ML-r2SCAN predicts that Zr2MoAu (space group P4/mmm) has a Debye sound velocity vD of 2.2 km/s.

ML-r2SCAN gives Zn2O2Br3 (space group C2/c) a vibrational Helmholtz energy A_vib at 50 K of 37 meV atom⁻¹.

ML-r2SCAN+rVV10 predicts that Zn2SnO4(010) [Imma] [spinel (110)] with a BiFeO3(11-20) [R3c] overlayer has an interfacial dipole of 0.0 eV.

ML-r2SCAN+U gives Cu2CoLa2O6 (space group P2_1/c) an estimated lowest direct bandgap of 1.5 eV.

ML-r2SCAN gives LaAlSi (space group I-4m2) a stiffness matrix element C12 of 46 GPa.

ML-r2SCAN+rVV10 predicts that Gd2H2Br3F (space group P3m1) has a CB1–CB2 separation within the CBM spin channel of 0.0 eV.

ML-r2SCAN gives Cu2Ag4Sb5P5Pb4 (space group P4/mmm) a wavelength of the dip in reflectivity of 504 nm.

ML-r2SCAN gives Ba2EuB2BiO8 (space group I4/mcm) a relative change in magnetic moment per unit volumetric strain, (dM/M)/(dV/V) of 0.1.

ML-r2SCAN and r2SCAN+rVV10 predicts that MgSiAsP (space group Cc) has a birefringence magnitude of 0.07.

ML-r2SCAN predicts that V2Mo2Al (space group C2/m) has a stiffness matrix element C66 of 86 GPa.

ML-r2SCAN+rVV10 gives Y5ScSe4 (space group C2/m) a Pugh's ratio B/G of 1.8.

ML-r2SCAN+U gives BiZnFe11O19 (space group P6_3mc) an effective hole mass for density of states calculations of 2.5 m_0.